| Formula | Functional | Remark | Threshold voltage shift [V] |
|---|---|---|---|
| amorphous SiO<sub>2</sub>/HfO<sub>2</sub> stack with an oxide layer whose cations are 75% molybdenum and 25% boron | ML-DFT-r2SCAN | a learned potential made the glass; this method failed a lab check; the HfO2 is largely crystalline | -0.229 |
| amorphous SiO<sub>2</sub>/HfO<sub>2</sub> stack with a layer of holmium oxide | ML-DFT-r2SCAN | a learned potential made the glass; this method failed a lab check; the HfO2 is largely crystalline | -0.340 |
| amorphous SiO2/HfO2 with an oxide layer of 75% Mo and 25% Lu | ML-DFT-r2SCAN | a learned potential made the glass; this method failed a lab check; the HfO2 is largely crystalline | -0.166 |
| amorphous SiO<sub>2</sub>/HfO<sub>2</sub> stack with an oxide layer whose cations are 50% gallium and 50% yttrium | ML-DFT-r2SCAN | a learned potential made the glass; this method failed a lab check; the HfO2 is largely crystalline | -0.173 |
| amorphous SiO<sub>2</sub>/HfO<sub>2</sub> stack with an oxide layer whose cations are 75% europium and 25% strontium | ML-DFT-r2SCAN | a learned potential made the glass; this method failed a lab check; the HfO2 is largely crystalline | -0.622 |
| amorphous SiO<sub>2</sub>/HfO<sub>2</sub> stack with an oxide layer whose cations are 50% barium and 50% polonium | ML-DFT-r2SCAN | a learned potential made the glass; this method failed a lab check; the HfO2 is largely crystalline | -1.226 |
| amorphous SiO<sub>2</sub>/HfO<sub>2</sub> stack with an oxide layer whose cations are 75% tungsten and 25% boron | ML-DFT-r2SCAN | a learned potential made the glass; this method failed a lab check; the HfO2 is largely crystalline | -0.209 |
| amorphous SiO<sub>2</sub>–HfO<sub>2</sub> dielectric stack whose uranium oxide interlayer contains 3.6×10¹⁴ cations per square centimetre | ML-DFT-r2SCAN | a learned potential made the glass; this method failed a lab check; the HfO2 is largely crystalline | -0.257 |
| amorphous SiO<sub>2</sub>/HfO<sub>2</sub> stack with an oxide layer whose cations are 75% tungsten and 25% samarium | ML-DFT-r2SCAN | a learned potential made the glass; this method failed a lab check; the HfO2 is largely crystalline | -0.257 |
| amorphous SiO<sub>2</sub>/HfO<sub>2</sub> stack with an oxide layer whose cations are 75% gadolinium and 25% lutetium | ML-DFT-r2SCAN | a learned potential made the glass; this method failed a lab check; the HfO2 is largely crystalline | -0.395 |
| amorphous SiO<sub>2</sub>/HfO<sub>2</sub> stack with an oxide layer whose cations are 75% holmium and 25% scandium | ML-DFT-r2SCAN | a learned potential made the glass; this method failed a lab check; the HfO2 is largely crystalline | -0.303 |
| amorphous SiO<sub>2</sub>/HfO<sub>2</sub> stack with an oxide layer whose cations are 50% aluminum and 50% mercury | ML-DFT-r2SCAN | a learned potential made the glass; this method failed a lab check; the HfO2 is largely crystalline | -0.457 |
| amorphous SiO<sub>2</sub>/HfO<sub>2</sub> stack with an oxide layer whose cations are 75% titanium and 25% zirconium | ML-DFT-r2SCAN | a learned potential made the glass; this method failed a lab check; the HfO2 is largely crystalline | -0.066 |
| amorphous SiO<sub>2</sub>/HfO<sub>2</sub> stack with an oxide layer whose cations are 75% lanthanum and 25% boron | ML-DFT-r2SCAN | a learned potential made the glass; this method failed a lab check; the HfO2 is largely crystalline | -0.548 |
| amorphous SiO<sub>2</sub>/HfO<sub>2</sub> stack with a layer of radium oxide | ML-DFT-r2SCAN | a learned potential made the glass; this method failed a lab check; the HfO2 is largely crystalline | -1.120 |
| amorphous SiO<sub>2</sub>/HfO<sub>2</sub> stack with an oxide layer whose cations are 75% radium and 25% thorium | ML-DFT-r2SCAN | a learned potential made the glass; this method failed a lab check; the HfO2 is largely crystalline | -0.943 |
| amorphous SiO<sub>2</sub>/HfO<sub>2</sub> stack with an oxide layer whose cations are 75% sodium and 25% barium | ML-DFT-r2SCAN | a learned potential made the glass; this method failed a lab check; the HfO2 is largely crystalline | -1.575 |
| amorphous SiO<sub>2</sub>/HfO<sub>2</sub> stack with an oxide layer whose cations are 75% scandium and 25% vanadium | ML-DFT-r2SCAN | a learned potential made the glass; this method failed a lab check; the HfO2 is largely crystalline | -0.151 |
| amorphous SiO2/HfO2 with an oxide layer of 75% Sn and 25% Cs | ML-DFT-r2SCAN | a learned potential made the glass; this method failed a lab check; the HfO2 is largely crystalline | -0.562 |
| amorphous SiO<sub>2</sub>/HfO<sub>2</sub> stack with an oxide layer whose cations are 50% thallium and 50% zirconium | ML-DFT-r2SCAN | a learned potential made the glass; this method failed a lab check; the HfO2 is largely crystalline | -0.677 |
| amorphous SiO<sub>2</sub>–HfO<sub>2</sub> dielectric stack whose Po–Y–O interlayer contains 3.6×10¹⁴ cations per square centimetre (50% Po and 50% Y) | ML-DFT-r2SCAN | a learned potential made the glass; this method failed a lab check; the HfO2 is largely crystalline | -0.736 |
| amorphous SiO2/HfO2 with an oxide layer of 50% C and 50% Y | ML-DFT-r2SCAN | a learned potential made the glass; this method failed a lab check; the HfO2 is largely crystalline | -0.421 |
| amorphous SiO<sub>2</sub>/HfO<sub>2</sub> stack with an oxide layer whose cations are 50% gadolinium and 50% zirconium | ML-DFT-r2SCAN | a learned potential made the glass; this method failed a lab check; the HfO2 is largely crystalline | -0.257 |
| amorphous SiO<sub>2</sub>/HfO<sub>2</sub> stack with an oxide layer whose cations are 75% calcium and 25% thulium | ML-DFT-r2SCAN | a learned potential made the glass; this method failed a lab check; the HfO2 is largely crystalline | -0.739 |